1. Hf₃InMn₂N₃ (Cmcm): ML-r2SCAN meta-GGA shear modulus G 103 GPa